# Neural-network predictions (not calculations)

| Compound | Symmetry | System | Theory | Migration barrier [eV] |
|---|---|---|---|---|
| CsLiHfTe3 | Cmcm | Hf vacancy hopping, ion charge: 3, path: the easiest | ML-r2SCAN+rVV10 on a learned potential's paths | 1.47 |
| Rh3Bi14 | Fm-3m | Rh migration by the interstitial mechanism, path: the easiest | ML-r2SCAN on a learned potential's paths | 1.00 |